Task: estimate the ML-r²SCAN result for As₅H₄Na₃S₁₀ in P2₁.
Answer: m_e* along c 1.41 mₑ

Task: estimate the ML-r²SCAN+U+rVV10 result for Tl₂MnF₅·H₂O in Cmcm.
Answer: m_e* along c 4.3 mₑ

Task: estimate the ML-r²SCAN result for Bi₂O₉RaTa₂ in Cmc2₁.
Answer: m_e* along c 0.66 mₑ

Task: estimate the ML-r²SCAN+U result for beta-MnO₅Te₂.
Answer: m_e* along c 0.72 mₑ

Task: estimate the ML-r²SCAN+rVV10 result for SnO2(N2O4) in P21.
Answer: m_e* along c 4.8 mₑ

Task: estimate the ML-r²SCAN result for InOPSr in Pmc2₁.
Answer: m_e* along c 0.29 mₑ

Task: estimate the ML-r²SCAN+rVV10 result for Cl₄InLi in I4₁/amd.
Answer: m_e* along c 0.64 mₑ

Task: estimate the ML-r²SCAN result for BaF₆KLa in P-6.
Answer: m_e* along c 10.6 mₑ